| Crystal | Symmetry | Theory | Longitudinal sound velocity [km/s] |
|---|---|---|---|
| Ti₃Ca₃Po₂ | R32 | ML-DFT (r2SCAN) | 4.08 |
| KLiY₂O₄ | Cmcm | ML-DFT (r2SCAN) | 6.54 |
| Bi₂O(SO₄)₂ | P1̄ | ML-DFT (r2SCAN) | 3.67 |
| AcInTeO₆ | P3̄1c | ML-DFT (r2SCAN) | 5.31 |
| HfFeAs₂ | P6₃/mmc | ML-DFT (r2SCAN) | 4.61 |
| B2O3 | Pna21 | ML-DFT (r2SCAN) | 10.22 |
| Ba₆Nd₃Nb₁₄Pt₂₇Au₂ | Fm3̄m | ML-DFT (r2SCAN) | 3.70 |
| C₈H₇CrN₃OS₂ | P1̄ | ML-r2SCAN+rVV10 | 3.69 |
| Ti2V5Ge3AsC | R-3m | ML-DFT (r2SCAN) | 6.53 |
| YGa6AgSnS12 | P3m1 | ML-DFT (r2SCAN) | 4.31 |
| Ca₄Cu₃Ga | Pmm2 | ML-DFT (r2SCAN) | 4.14 |
| MnRhGa | P6̄2m | ML-DFT (r2SCAN) | 5.10 |
| V₄Al₄₁ | F4̄3m | ML-DFT (r2SCAN) | 7.77 |
| Sr₅Sn₃O₁₂F | P6₃/m | ML-DFT (r2SCAN) | 5.35 |
| FeY3Sc4O12 | Pm | ML-DFT (r2SCAN) | 7.88 |
| Na₂MnTi₃(NbO₄)₆ | R3 | ML-r2SCAN+U | 7.16 |